{"compound": "GaScO3", "space_group": "#62", "method": "ML-HSE06 hybrid DFT", "electronic permittivity": 4.2}
{"compound": "Sc6SeS4 (001) surface", "space_group": "#12", "method": "ML-DFT (PBEsol)", "work function [eV]": 3.6}
{"compound": "Pd2As on β-Ga2O3(001)", "method": "ML-r2SCAN with HSE06 band edges", "remark": "this method failed a lab check", "electron barrier [eV]": 1.3}
{"compound": "Ti-terminated CaTiO3(010) (orthorhombic perovskite structure)–Pd(001) interface", "method": "ML-r2SCAN+rVV10 with HSE06 band edges", "electron barrier [eV]": 1.0}
{"compound": "AlAgPdAu9", "space_group": "Cm", "method": "ML-r2SCAN meta-GGA", "formation energy [eV per atom]": -0.1}
{"compound": "TiAg4S4", "space_group": "#121", "system": "neutral titanium monovacancy, Ti-rich", "method": "ML-r2SCAN meta-GGA", "formation energy [eV]": 6.3}
{"compound": "La2AuSe4", "space_group": "P21/c", "system": "(010) surface, from the bulk band edges", "method": "ML-r2SCAN meta-GGA", "ionization potential [eV]": 5.4}
{"compound": "a-Ti17.1Ta11.6K5.5O65.9", "method": "ML-r2SCAN+rVV10", "remark": "a learned potential made the glass", "density [g/cm³]": 5.4}
{"compound": "MgNaP (111) surface", "space_group": "#129", "system": "from the bulk band edges", "method": "ML-HSE06 hybrid DFT", "ionization potential [eV]": 3.7}
{"compound": "V2GdO4", "space_group": "#141", "method": "ML-HSE06 hybrid DFT", "estimated band gap [eV]": 0.5}
{"compound": "MoZn4Nb3Ca16", "space_group": "#186", "method": "ML-r2SCAN meta-GGA", "bulk modulus [GPa]": 29}
{"compound": "PdSr3Ba", "space_group": "#36", "method": "ML-r2SCAN+rVV10", "estimated band gap [eV]": 0.0}
{"compound": "BaIn5Ge2Mo2C4", "space_group": "#10", "method": "ML-r2SCAN meta-GGA", "plasma frequency [eV]": 3.7}
{"compound": "GeBi3As9S19", "space_group": "#50", "system": "substitutional oxygen on the bismuth site", "method": "ML-r2SCAN+rVV10 with HSE06 band edges", "remark": "further charges may be stable", "transition level above valence band (0/-1) [eV]": 0.5}
{"compound": "Zn", "space_group": "#141", "system": "single selenium impurity atom", "method": "ML-r2SCAN meta-GGA", "heat of solution from its element [eV]": 0.5}
{"compound": "Zr3Ga3ScN8", "space_group": "#166", "method": "ML-r2SCAN meta-GGA", "shear modulus [GPa]": 115}
{"compound": "cubic Cu3TaSe4(100) with a cubic CoO(100) overlayer", "method": "ML-r2SCAN+rVV10", "remark": "this method failed a lab check", "work of separation [J/m²]": 0.9}
{"compound": "LaRbSiS4", "space_group": "#14", "method": "ML-r2SCAN+rVV10", "remark": "without LO-TO splitting", "highest zone-center phonon frequency [cm⁻¹]": 570}
{"compound": "bilayer VAgAs2S6", "method": "ML-r2SCAN+rVV10", "remark": "this method failed a lab check", "work of separation [J/m²]": 0.29}
{"compound": "Sr2CdPt3(PO4)6", "space_group": "C2/c", "method": "ML-r2SCANh", "formation energy [eV per atom]": -2.1}
{"compound": "Co2Si on Si(001), with segregated H", "method": "ML-r2SCAN with HSE06 band edges", "remark": "this method failed a lab check", "electron barrier [eV]": 0.6}
{"compound": "ZrCa2O4 (114) surface", "space_group": "#139", "system": "from the bulk band edges", "method": "ML-HSE06 hybrid DFT", "ionization potential [eV]": 5.7}
{"compound": "Al12Ni (310) surface", "space_group": "#204", "method": "ML-r2SCAN meta-GGA", "work function [eV]": 4.2}
{"compound": "a-In28.9Ge7.4Zn2.7O60.9", "method": "ML-r2SCAN+rVV10", "remark": "a learned potential made the glass", "Young's modulus [GPa]": 101}
{"compound": "MoB2Se (001) surface", "space_group": "#2", "method": "ML-r2SCAN meta-GGA", "work function [eV]": 5.1}
{"compound": "P3121 Se(10-10) on I4/mmm Ca4Sb2O(001)", "method": "ML-r2SCAN+rVV10 with HSE06 band edges", "valence offset (film less substrate) [eV]": -0.9}
{"compound": "NiK2Cl6", "space_group": "#225", "method": "ML-r2SCAN+U+rVV10", "formation energy [eV per atom]": -1.4}
{"compound": "Ca7Sr3O2", "space_group": "Cmmm", "system": "(110) surface", "method": "ML-r2SCAN meta-GGA", "work function [eV]": 2.8}
{"compound": "a-SiO2/a-HfO2 (oxide layer: 75% Ce + 25% P)", "method": "ML-r2SCAN meta-GGA", "remark": "a learned potential made the glass; this method failed a lab check; the HfO2 is largely crystalline", "threshold shift [V]": -0.56}
{"compound": "Al2NiMn", "space_group": "#164", "system": "neutral manganese monovacancy, Mn-rich", "method": "ML-r2SCAN meta-GGA", "formation energy [eV]": 0.6}
{"compound": "rhombohedral RbTmO2(0001) with a cubic TbHg(100) overlayer", "method": "ML-r2SCAN+rVV10", "remark": "this method failed a lab check", "work of separation [J/m²]": 0.3}
{"compound": "LaScO3/BiSc0.75Al0.25O3 grown on LaScO3(001)", "method": "an ML model of a dielectric-dependent hybrid + SOC", "remark": "this method failed a lab check", "electron barrier from the first layer into the second [eV]": -2.0}